README: all listed values are machine-learned estimates of what the stated method would give and should not be cited as calculations or measurements. Some random noise has been added.

The ML-HSE06 prediction for the interstitial binding energy (relative to the existing neutral cluster and a distant neutral interstitial, positive if bound) of a vacancy with two Mg on neighbouring lattice sites in Ge (Fd-3m) with an extra B atom between lattice sites attached is about 2.8 eV.
For the interface segregation energy for the Cr interstitial at the Ir2Si/Si(111) interface (remark: an idealized interface), the ML-r2SCAN value is -1.56 eV.
Turning to the 1NN complex of a single P atom replacing Si with an extra N atom between lattice sites in SiGe, ordered as zinc blende (the real alloy is random), the ML-HSE06 binding energy (cost of moving the two defects far apart, all species neutral) amounts to 1.1 eV.
Evaluating the relaxed work of adhesion for the interface between Cu(111) and anti-CdI2-type Ta2C(01-12) containing a sheet density of 1.0e15 Zr atoms per cm² (remark: not checked against measurements) with ML-r2SCAN gives about 3.07 J/m2.
For the pair stabilization energy (energy saved by combining two neutral defects into a neutral complex) of a complex of a single Ag interstitial and one Y atom in place of a host B atom at nearest-neighbour separation in cubic BN, ML-HSE06 yields about 1.5 eV.
At the ML-HSE06 level, the defect-defect binding energy for a pair of adjacent defects in monolayer MoTe2 comprising an extra Mn atom on the monolayer and an extra Hf atom on the monolayer (remark: all defects neutral) is 0.73 eV.
For the Pd(111)/cubic perovskite-type KTaO3(110) interface with Mn at 0.82 monolayer coverage (remark: not checked against measurements), we find the ML-r2SCAN relaxed separation energy per unit area to be 1.5 J/m².
[ML-HSE06] The neutral binding energy (referenced to the two isolated neutral defects, positive if pairing is favoured) for a single C interstitial adjacent to substitutional Te in silicon is 1.0 eV.
Within ML-HSE06, the neutral-pair binding energy (positive when the pair is more stable than its separate neutral parts) for the nearest-neighbour pair of the Cu_i defect and the Ca-on-Si substitution in SiGe comes to 1.6 eV.
With exchange and correlation described by ML-r2SCAN, the energy of segregation (dopant at the optimal interface site minus dopant in the semiconductor) for TiAl2 on Si(110) with Zn occupying one Si site at the interface (remark: an idealized interface) is -1.36 eV.
At the ML-r2SCAN level, the segregation energy (negative when the best interface site is more stable than a site inside the semiconductor) for an extra Ni atom between lattice sites at the junction of YB2 and Si(001) (remark: an idealized interface) is about -1.6 eV.
Note that the ML-HSE06 neutral-pair binding energy for the Bi_Si substitutional defect paired with an extra Co atom between lattice sites at nearest-neighbour distance in Si2N2O is 2.8 eV.
In this work, the dopant segregation energy (positive if the dopant prefers the semiconductor interior to every interface site) for Na at an interstitial site at the buried interface of CaGe-covered Si(001) (remark: an idealized interface) at the ML-r2SCAN level is -0.87 eV.
